Sc migration by the interstitial mechanism in Sc2S3 (space group Fddd) (charge: 3, path: the easiest) was studied in ML-r2SCAN on a learned potential's paths, where its diffusion energy barrier equals 2.15 eV.

Migration of the oxygen vacancy in SrBe6ON4 (space group C2/c, monoclinic) (ion charge: -2, path: the easiest) was studied in ML-r2SCAN on a learned potential's paths, where its diffusion energy barrier equals 2.44 eV.

W migration by the vacancy mechanism in W2FeB2 (space group Immm) (path: the easiest) was studied in ML-r2SCAN on a learned potential's paths, where its diffusion energy barrier equals 3.64 eV.

Within ML-r2SCAN on a learned potential's paths, Ag migration by the vacancy mechanism in Ag3As (space group Pmmn) (path: the easiest) is found to have a diffusion energy barrier of 0.17 eV.